These calculated values have been blurred a little, so none is exact

rutile germanium(IV) oxide, As diffusing interstitially, q = +5; approximate r²SCAN; Em along [1 0 0] 1.46 eV
rhombohedral lithium metatantalate, vanadium diffusing interstitially, q = +2, unpaired electrons: 3; approximate r²SCAN; migration barrier for 3D diffusion 2.46 eV
θ-aluminum(III) oxide, Vac_O-mediated F_O diffusion, q = +3; approximate HSE06 (remark: The guest and the vacancy have formal charges of one sign, so they may repel, and be kept together only by the definition); Em along [0 1 0] 2.01 eV
BeO (P63mc), Li migration by the vacancy mechanism, wurtzite, on Be's site, paired with a vacancy of Be, charge -3; approximate r²SCAN (remark: The guest and the vacancy have formal charges of one sign, so they may repel, and be kept together only by the definition); migration energy for two-dimensional diffusion in the (0 0 1) plane 2.17 eV
bulk 2H-moly disulfide, Ca diffusing interstitially, q = +2; approximate r²SCAN (remark: r2SCAN's barrier changed by -0.28 eV from the smaller supercell to the larger, so it may not be converged in the cell's size); migration energy for two-dimensional diffusion in the (0 0 1) plane 2.31 eV
rhombohedral yttrium oxide fluoride, Vac_Y-mediated Ca_Y diffusion, q = -4; approximate r²SCAN (remark: The guest and the vacancy have formal charges of one sign, so they may repel, and be kept together only by the definition); migration energy for two-dimensional diffusion in the (0 0 1) plane 3.52 eV
rock salt titanium(IV) carbide, Vac_Ti-mediated Pd_Ti diffusion; approximate r²SCAN (remark: The search reached its limit of time before it had tried every likely hop, so a lower path is likelier than usual; The C atoms round a vacancy of Ti can bond to each other in many ways, of which a search meets only some); migration barrier for 3D diffusion 6.83 eV
rutile tin(IV) oxide, Cl diffusing interstitially, q = -1; approximate r²SCAN; Em along [0 0 1] 0.39 eV
zinc blende gallium(III) antimonide, Zn diffusing interstitially, q = 0; approximate HSE06 (remark: At the lowest form or the saddle a carrier is only weakly bound, and spreads over much of the supercell); migration barrier for 3D diffusion 1.46 eV
garnet Y3Al5O12, As diffusing interstitially, q = +3; approximate r²SCAN; Em along [1 1 1] 0.67 eV
Au (Fm-3m), Al migration by the vacancy mechanism, fcc, on Au's site, paired with a vacancy of Au; approximate r²SCAN; migration barrier for 3D diffusion 0.52 eV
anatase titanium(IV) oxide, Vac_Ti-mediated Zr_Ti diffusion, q = -4; approximate r²SCAN (remark: The r2SCAN search in 96 sites also met a path whose top is at only about 2.0 eV); migration barrier for 3D diffusion 2.24 eV